Rough figures, taken from calculations and perturbed at random.

System: Hf on Al's site next to Hf on Al's site in wurtzite AlN (P63mc); functional: approximate HSE06; binding energy E_b for neutral pair from neutral constituents (positive means attraction): about 1.62 eV.
Method: approximate r2SCAN+rVV10 with HSE06 band edges; property: barrier height Φ_Bn; structure: a Co(0001) (P6₃/mmc)/CdS(110) (F4̄3m) stack (remark: this method failed a lab check: a barrier's change between two metals on one substrate); value: about 0.12 eV.
For a system consisting of substitutional Sb on the As or P site at the In₀.₅Ga₀.₅As/InP(001) heterointerface (1.43×10¹⁴ atoms/cm²), the approximate r2SCAN interface segregation energy with respect to a bulk-like site in InP is about -0.1 eV.
System: the K–K complex (K(Sn)–K(Sn)) in tetragonal SnO; functional: approximate r2SCAN; ΔE relative to the closest pair (lowest found, q = -2, d = 4.94 Å): about -0.1 eV.
